Approximate values from a learned model for possibly hypothetical materials

ZnBe5N4 (space group R3m) was studied in ML-DFT (r2SCAN), where its dimensionless Fröhlich hole–phonon coupling constant equals 1.74.

Ca2YAlS5 (space group Cmc21) was studied in ML-r2SCAN+rVV10 and r2SCAN, where its dimensionless Fröhlich hole–phonon coupling constant equals 2.64.

Within ML-r2SCAN+rVV10 and r2SCAN, Ba4Zn4CdAs6 (space group P-1) is found to have a dimensionless Fröhlich hole–phonon coupling constant of 0.82.

Sr2ZrO4 (space group I4/mmm) was studied in ML-DFT (r2SCAN), where its dimensionless Fröhlich hole–phonon coupling constant equals 5.6.

Within ML-DFT (r2SCAN), LiTa7InGaO17 (space group R3m) is found to have a dimensionless Fröhlich hole–phonon coupling constant of 5.5.

SrPrCuSe3 (space group Pnma) was studied in ML-DFT (r2SCAN), where its dimensionless Fröhlich hole–phonon coupling constant equals 1.81.

SrSn2Te3 (space group Immm) was studied in ML-r2SCAN+rVV10 and r2SCAN, where its dimensionless Fröhlich hole–phonon coupling constant equals 0.67.

Within ML-DFT (r2SCAN), PbTiS3 (space group Pnma) is found to have a dimensionless Fröhlich hole–phonon coupling constant of 1.42.

BaCa3Si2 (space group Pmc21) was studied in ML-DFT (r2SCAN), where its dimensionless Fröhlich hole–phonon coupling constant equals 0.75.

K2Cd2(CO3)3 (space group Amm2) was studied in ML-DFT (r2SCAN), where its dimensionless Fröhlich hole–phonon coupling constant equals 8.5.

Within ML-DFT (r2SCAN), BaSiF6 (barium hexafluorosilicate) (space group Fm-3m) is found to have a dimensionless Fröhlich hole–phonon coupling constant of 18.3.

GaGeS3 (space group P-31m) was studied in ML-r2SCAN+rVV10 and r2SCAN, where its dimensionless Fröhlich hole–phonon coupling constant equals 1.64.